Estimates, from a fitted model

# ML-estimated formation enthalpy per atom [eV/atom]; ML-estimated highest optical mode frequency [cm^-1]
Zn2O -1.0 470
Nd3MnSb2BrO8 -2.7 660
aluminium molybdate -2.4 1000
CdGeS3 -0.61 410
AlAu2 -0.34 240
NbO4 -1.8 1100
Rb2SnF6 (Fm-3m) -3.0 570
Zr2AlB -0.63 600